Machine-learning estimates, not calculations

[surrogate r2SCAN+rVV10] tetragonal CuAu(001)/rhombohedral PdCoO₂(011̄2): W_sep = 2.3 J/m2
[surrogate r2SCAN+rVV10] monoclinic BaBiO₃(111)/cubic ZnRh₂O₄(110): W_sep = 2.4 J/m2
[surrogate r2SCAN+rVV10] R-3c GaF3(01-12) on Pnma Sr3GeO(010): W_sep = 2.3 J/m2
[surrogate r2SCAN+rVV10] Sr-terminated SrZrO₃(101) (orthorhombic perovskite type) with an Ir(111) overlayer (remark: this method failed a lab check: a work of adhesion's change between two substrates): W_sep = 1.1 J/m2